A fitted model's guesses for known or invented materials

ML-r2SCAN+rVV10 shifted to the HSE06 gap run on Pa1 Pb2 S6 Tl3 (C2/m) finished: estimated excess of the optical onset over the energy gap = 0.443 eV
ML-r2SCAN+rVV10 shifted to the HSE06 gap run on C13H11ClV2O2 (P-1) finished: estimated excess of the optical onset over the energy gap = 0.025 eV